ML estimates for real and hypothetical materials (not calculations).

[ML-r2SCAN] WCa3N4 (No. 62): magnetic moment = 0.000 μB per atom
[ML-r2SCAN] ZnVZr6 (No. 69): least unscreened plasma energy over polarisations = 2.35 eV
[ML-r2SCAN] MnNbTi2B8 (No. 191): reflectance (550 nm) = 52.2 %
[ML-HSE06] TiAsN3 (No. 2): predicted band gap with spin-orbit coupling = 2.01 eV